Neural-network predictions (not simulated directly)

Compound, Space group, Case, Method, Remark, Result
Po3O3N2, Cm, -, ML-r2SCAN, -, static dielectric constant 46.9
Sr3C2N2, P21/m, "neutral N vacancy, N-rich", ML-r2SCAN, -, formation energy 2.89 eV
"Zr₃Mg on an amorphous Al₂O₃ substrate, interfacial oxygen 2 nm⁻²", -, -, ML-r2SCAN, a learned potential made the glass, unrelaxed W_sep 2.82 J m⁻²
Gd₂Y₂Hf₂Al₃N₃, "P6̄, no. 174", -, ML-r2SCAN, -, intrinsic resistivity at 300 K 59 uOhm cm
CrS in bilayer form, -, -, ML-r2SCAN+rVV10, this method failed a lab check, interfacial work of separation 0.407 J m⁻²
Sc3BeB5, P-62m, -, ML-PBEsol, -, B_0 181 GPa
TcZn₈Ge₇Sb₁₆, "I4̄, no. 82", -, ML-PBEsol, -, modulus of rigidity 26.0 GPa
Y₃Nb₁₁, "Immm, no. 71", "Nb–Y exchange defect, charge: 0", ML-r2SCAN, -, formation energy of a close antisite pair 1.09 eV
MgV₄O₁₀, "Pm, no. 6", Mgᵢ, ML-r2SCAN with HSE06 band edges, further charges may be stable, ε(+/0) − E_v 1.95 eV
Ga₂O₃(0001) (corundum structure)/TiAl(101) interface, -, -, ML-r2SCAN+rVV10, this method failed a lab check, ideal work of separation (W_sep) 1.90 J m⁻²
(100)-oriented Zn₄Tl₃ surface, "Cmcm, no. 63", -, ML-RPBE, -, surface energy 0.20 J m⁻²
C2/m As2Te3(100) on 6H SiC(0001)B, -, -, ML-r2SCAN+rVV10 with HSE06 band edges, -, valence band offset E_v(As₂Te₃) − E_v(SiC) 1.06 eV